Approximate values from a learned model (not first-principles results)

Formula, Symmetry, Theory, Bulk modulus [GPa]
Ti3Co16Sb3H5, Cmm2, ML-r2SCAN+D4, 172
monoclinic Na3Mg2Be4Ga3Te12, P2_1/c, ML-r2SCAN+rVV10, 34